However they are worded, all statements below give machine-learned estimates of the named method's results, not calculations or measurements. Some random noise has been added.

For the N_i defect at the interface of Ge(110) with an overlayer of Ni3Si (remark: an idealized interface), ML-estimated r2SCAN gives the solute segregation energy (energy with the dopant at its preferred interface site less that with it in the semiconductor) as about -1.4 eV.
The ML-estimated r2SCAN prediction for the energy of segregation (dopant at the optimal interface site minus dopant in the semiconductor) of a single Ta interstitial at an interface site in the Ir/Si(001) stack (remark: an idealized interface) is about -1.87 eV.
For an interstitial N atom at the Si(110) face beneath a layer of YIn3 (remark: an idealized interface), the ML-estimated r2SCAN segregation energy per dopant atom is -2.9 eV.
For a single Al interstitial located at the SiGe(001)/HfSi2 (C49) boundary (remark: an idealized interface), the ML-estimated r2SCAN interfacial dopant segregation energy is about -2.2 eV.
Method: ML-estimated r2SCAN; property: segregation energy (best interface site versus semiconductor bulk, negative values favour pile-up); structure: Pt at an interstitial site at the plane of contact between ScZn12 and Si(111) (remark: an idealized interface); value: -2.08 eV.
The ML-estimated r2SCAN result for the best-site segregation energy of the Cl_i defect in the interfacial region of WSi2/Si(001) (remark: an idealized interface) is about -4.0 eV.
We consider Ca5Ge3 (relaxed from COD 1525750) on Si(110) with an extra W atom between lattice sites at the interface (remark: an idealized interface), for which the ML-estimated r2SCAN best-site segregation energy is -0.9 eV.
For one B atom in an interstitial position sitting between the LaIr2 (relaxed from COD 2310884) film and the Si(110) surface (remark: an idealized interface), the ML-estimated r2SCAN best-site segregation energy is -4.00 eV.
For Al on a host lattice site at the junction of amorphous Lu2O3 and Ge(001) (remark: an idealized interface; a learned potential made the glass), the ML-estimated r2SCAN energy of segregation (dopant at the optimal interface site minus dopant in the semiconductor) is about -2.0 eV.
When Be at a site normally held by Ge at the interface between FeGe and Ge(001) (remark: an idealized interface) is treated with ML-estimated r2SCAN, the interfacial dopant segregation energy is -0.9 eV.
In the ML-estimated r2SCAN description of the Zn-on-Si substitution at the boundary between Si(111) and a film of TiN (remark: an idealized interface), the interfacial segregation energy (energy at the preferred interface site, taking the semiconductor interior as zero) is -1.8 eV.
The ML-estimated r2SCAN segregation energy per atom (most stable interface position minus a position inside the semiconductor) for a single Ga atom replacing Si at the interface between TiIr (relaxed from COD 1523519) and Si(001) (remark: an idealized interface) is -1.45 eV.
As for a single Ag interstitial at the SiGe(110) face beneath a layer of AuGa (remark: an idealized interface), the bulk-to-interface segregation energy with ML-estimated r2SCAN comes out at -3.14 eV.
The value we adopt for the ML-estimated r2SCAN segregation energy (energy change on moving the dopant from inside the semiconductor to its most stable interface site) of N substituting for Si at the Si(001) face beneath a layer of V3Ir (remark: an idealized interface) is -2.0 eV.
